Sample: ICl4. Known ML-estimated band-gap energy: 1.9 electron volts.
The standard ML-estimated band gap of Ga0.06Al1.94O3 is 8.76 electron volts.
B12.85C0.15N2 has a room-temperature ML-estimated energy gap of 2.16 eV.
CsNb3(TeO6)2 exhibits an ML-estimated band gap energy of 3.58 electronvolts.
Figure 3. Structure of Ba3K2Ge2S8, whose ML-estimated band gap is 3.16 electron volts.
Meanwhile, the ML-estimated bandgap of CsSc6.98In0.02Se11 is 2.0 eV.
In the case of KEuH3, the room-temperature ML-estimated band gap is 3.01 eV.
Key facts about H0.953Zn0.047TaO3
• ML-estimated band gap: 3.52 eV